Machine-learning estimates (not calculations):

ML-r2SCAN meta-GGA run on trigonal Sr2Ag3AlSn4 (space group P-31m, trigonal) finished: 11 component of the elastic stiffness tensor in Voigt notation = 79 GPa
ML-r2SCAN meta-GGA run on Cu3SnSe3S (space group Cm) finished: 11 component of the elastic stiffness tensor in Voigt notation = 109 GPa
ML-r2SCAN meta-GGA run on CaHfZn2Ag2Pt6 (space group P2/m) finished: 11 component of the elastic stiffness tensor in Voigt notation = 249 GPa
ML-r2SCAN meta-GGA run on Fe2Ru3RhSn2 (space group P-4m2) finished: 11 component of the elastic stiffness tensor in Voigt notation = 365 GPa